a-Nb0.9Zr0.1O2.45/GaN heterojunction by ML-r²SCAN with hybrid band edges (remark: a learned potential made the glass; this method failed a lab check) → conduction band offset (barrier for electrons) 0.80 eV
BiOBr monolayer supported on Ni(100) by ML-r²SCAN+rVV10 with HSE06 band edges (remark: this method failed a lab check) → E_c − E_F at the interface -0.50 eV
AlxGa1−xSb (x = 0.3125)/In0.75Al0.25P0.3125Sb0.6875, pseudomorphic on InP(001) by ML-HSE06 with spin–orbit coupling (remark: this method failed a lab check) → band offset VBM(Al0.3125Ga0.6875Sb) − VBM(In0.75Al0.25P0.3125Sb0.6875) 0.10 eV
Nb4B in Pmmm, (001) surface by ML-DFT-r2SCAN → electron work function 4.01 eV
a-Fe–Se (3 at.% Fe and 97 at.% Se) by ML-r²SCAN with HSE06's shift (remark: a learned potential made the glass; this method failed a lab check) → predicted E_Tauc 1.44 eV
(10-10)-oriented ScHf3 surface in P63/mmc, hexagonal by ML-DFT-r2SCAN → O adsorption energy (r2SCAN) -3.69 eV
Cu2HfRuS5 in P63/mmc, hexagonal by ML-r²SCAN+rVV10 → predicted band gap E_g 0.00 eV
(10-1)-oriented Eu6Mg7H26 surface in C2/m, monoclinic by ML-r²SCAN+rVV10 → E_vac − E_VBM 2.72 eV